Compound	Space group	Method	Remark	Highest optical phonon frequency at Γ [cm^-1]
monoclinic YSiF7	P2_1	ML-r²SCAN	without LO-TO splitting	782
tetragonal silver mercury aluminum sulfide (AgHg2AlS4)	I-42m	ML-r²SCAN	without LO-TO splitting	421
monoclinic C10H18Cl2O2	P2_1	ML-HSEsol	without LO-TO splitting	3278
triclinic Mg2CdMnSi3As6S	P1	ML-r²SCANh	without LO-TO splitting	443
monoclinic Ba4HfZr2TiN8	C2/c	ML-r²SCAN	without LO-TO splitting	765
Rb7SrAu7S8	Cmcm	ML-r²SCAN+rVV10	without LO-TO splitting	368
triclinic calcium manganese titanium oxide (Ca4MnTiO8)	P-1	ML-r²SCAN	without LO-TO splitting	769
Zn3(SmS3)(PS4)	Cm	ML-r²SCAN	without LO-TO splitting	576
CsNbWO5F2	P21	ML-r²SCAN+rVV10	without LO-TO splitting	1033
tetragonal strontium vanadium tungsten oxide (Sr3V3W4O15)	P4mm	ML-r²SCAN	without LO-TO splitting	782
Sr8ZrTi7O24	I4mm	ML-r²SCAN	without LO-TO splitting	839
ZnFeGaO4	Imma	ML-r²SCAN+U	without LO-TO splitting	677
RaCo2Pt2O8	I41/acd	ML-r²SCAN+U	without LO-TO splitting	692
monoclinic magnesium manganese molybdenum nitride (MgMnMo2N4)	P2/c	ML-r²SCANh	without LO-TO splitting	718
Sr6Nb3Cr5S20	C2/m	ML-r²SCAN	without LO-TO splitting	407
monoclinic platinum vanadium oxide (PtV3O9)	Cc	ML-r²SCAN+U	without LO-TO splitting	996
rhombohedral Zn6Sb6As4S9	R-3m	ML-r²SCAN+rVV10	without LO-TO splitting	324
HfTh7O16	I212121	ML-r²SCAN	without LO-TO splitting	629
PrBO3	Pmmn	ML-r²SCAN	without LO-TO splitting	1320
tetragonal LiMgGeC2N5	P4/nmm	ML-r²SCAN	without LO-TO splitting	2341
tetragonal Li2RaGeS4	I-42m	ML-r²SCAN+rVV10	without LO-TO splitting	399
orthorhombic iron cobalt carbide (FeCo7C4)	Pnnm	ML-r²SCAN	without LO-TO splitting	702
orthorhombic BeBPF8	Cmmm	ML-r²SCAN+rVV10	without LO-TO splitting	1302
orthorhombic zinc beryllium telluride (ZnBeTe2)	Pmn2_1	ML-r²SCAN	without LO-TO splitting	472